Q: What does ML-DFT (r2SCAN) give for BaRhAlO4 (space group C2)?
A: The frequency of the uppermost LO branch as q → 0 is 823 cm^-1.

Q: What does ML-DFT (r2SCAN) give for orthorhombic rubidium niobium oxide Rb3NbO4 (space group Imm2)?
A: The frequency of the uppermost LO branch as q → 0 is 833 cm^-1.

Task: estimate the ML-r2SCAN+rVV10 result for orthorhombic Ga4In3ZnTe2S8 (space group Imm2).
Answer: frequency of the uppermost LO branch as q → 0 373 cm^-1

Task: estimate the ML-DFT (r2SCAN) result for monoclinic KSiO2N3 (space group P21/c).
Answer: frequency of the uppermost LO branch as q → 0 1643 cm^-1

Task: estimate the ML-r2SCAN+rVV10 result for tetragonal rubidium potassium oxide RbKO (space group P4/nmm).
Answer: frequency of the uppermost LO branch as q → 0 357 cm^-1

Q: What does ML-r2SCAN+rVV10 give for Ba3HgS4 (space group Cmmm)?
A: The frequency of the uppermost LO branch as q → 0 is 279 cm^-1.

Task: estimate the ML-DFT (r2SCAN) result for tetragonal Na4Si4P9N3O8 (space group I-42m).
Answer: frequency of the uppermost LO branch as q → 0 1142 cm^-1

Q: What does ML-DFT (r2SCAN) give for Ca4O4S3 (space group Amm2)?
A: The frequency of the uppermost LO branch as q → 0 is 722 cm^-1.